Output of a DFT surrogate for real and hypothetical materials (not simulated directly):

| crystal | symmetry | system | functional | remark | formation energy with the Fermi level at midgap [eV] |
|---|---|---|---|---|---|
| GeS2 | P21/c | P on S's site, in the growth that favours it most | ML-r²SCAN+rVV10 with HSE06 band edges | further charges may be stable | 1.2 |
| barium nickel molybdenum oxide (Ba₂NiMoO₆) | I4/m, tetragonal | Mn_Ni center, at the defect's most favorable μ limit | ML-r²SCAN with HSE06 band edges | further charges may be stable | -0.9 |